Calculated results with some random noise added

At the approximate HSE06 level, arsenic replacing a nitrogen atom next to scandium at a gallium site in wurtzite GaN (space group P63mc) shows a binding energy (positive if they attract) (As_N(+1) + Sc_Ga(0) → As_N–Sc_Ga(+1)) of -0.03 eV. According to approximate HSE06, a nearest-neighbor pair of Sc on the Hf site and Mg at a Hf site in HfZrO4 (space group Pc) (an ordered alloy) (remark: the host may rearrange around Mg_Hf–Sc_Hf(+1); the host may rearrange around Mg_Hf–Sc_Hf(0)) has a transition level above valence band (+1/0) of 1.27 eV. According to approximate HSE06, N substituting for O in rutile GeO2 (remark: the host may rearrange around N_O(+4)) has an energy of the +4/0 transition above the valence band top of 0.41 eV. According to approximate HSE06, a complex of substitutional phosphorus on the silicon sublattice and a fluorine atom at an interstitial site in 4H-SiC (space group P63mc) has a pair binding energy (P_Si(+1) + F_i(-1) → P_Si–F_i(0)) of 0.12 eV. According to approximate HSE06, a complex of a vacant Mo site and a vacant S site in bulk 2H-MoS2 (remark: a lower state of v_Mo–v_S(-1) may be missing) has a binding energy (positive if they attract) (v_Mo(-1) + v_S(0) → v_Mo–v_S(-1)) of 2.18 eV. At the approximate HSE06 level, a single O vacancy and Al substituting for Si on neighbouring sites in α-quartz SiO2 shows a binding energy (positive if they attract) (between neutral defects) of 2.81 eV. At the approximate HSE06 level, the Ga_Si substitutional defect with an interstitial C atom as its nearest neighbour in silicon shows a transition level above valence band (0/-1) of 0.32 eV. At the approximate r2SCAN level, Co_Ti–V_Ti pair in rock-salt TiC (remark: The search reached its limit of time before it had tried every likely hop, so a lower path is likelier than usual; The C atoms round a vacancy of Ti can bond to each other in many ways, of which a search meets only some) shows a hopping barrier for long-range diffusion (in all three dimensions) of 6.66 eV. At the approximate HSE06 level, mobile interstitial Ge carrying total charge +4 in ZnO (wurtzite) (remark: In r2SCAN a form with the displaced host atom further from the guest, or the host further rearranged, lies up to 0.5 eV below the lowest compact form) shows a kinetic barrier to long-range diffusion (within the (0 0 1) plane) of 1.68 eV. At the approximate HSE06 level, C on the Al sublattice paired with substitutional Zn on the Al site at nearest-neighbour distance in α-Al2O3 shows a pair binding energy at total charge -1 of -0.09 eV. According to approximate HSE06, interstitial oxygen beside a molybdenum atom occupying an indium site in bixbyite In2O3 has a binding energy associated with Mo_In(+3) + O_i(0) → Mo_In–O_i(+3) of 0.34 eV. At the approximate HSE06 level, a complex of N at an O site and interstitial Cu in monoclinic HfO2 (space group P21/c) (remark: the host may rearrange around N_O–Cu_i(+6); N_O–Cu_i(+6) may not be converged; N_O–Cu_i(+5) may not be converged) shows a +6/+5 charge-state transition energy above the VBM of 1.03 eV. At the approximate HSE06 level, a nearest-neighbor pair of interstitial H and N substituting for Ge in diamond-cubic Ge (space group Fd-3m) (remark: N_Ge–H_i(-1) may not be converged) shows a Fermi-level-dependent binding energy at the conduction band's bottom of 1.45 eV. At the approximate HSE06 level, the Mg_Zr-Sr_Zr pair in m-ZrO2 (remark: the host may rearrange around Mg_Zr–Sr_Zr(0); the host may rearrange around Sr_Zr(0)) shows a charge-neutral pair binding energy of 0.99 eV. According to approximate HSE06, a complex of substitutional Ti on the Ga site and the In_Ga substitutional defect at nearest-neighbour separation in beta-Ga2O3 (space group C2/m) has a location of ε(+1/0) above the valence band edge of 3.72 eV.